ML-r²SCAN+rVV10 gives a-GeO2-HfO2-TeO2-ZnO (37 mol% HfO2, 15 mol% TeO2 and 4 mol% ZnO, balance GeO2) (remark: a learned potential made the glass) a mass density ρm of 6.15 g/cm3.
ML-r²SCAN+rVV10 with HSE06 band edges predicts that Pb(111) on LiCl(001) has an n-type Schottky barrier of 3.66 eV.
ML-r²SCAN+rVV10 gives Ge7Se12Cl4 [P-4] a formation energy of -0.48 eV atom⁻¹.
ML-DFT-r2SCAN predicts that the (100) facet of Ga3Ca4B3C4 [#65] has a WF of 3.27 eV.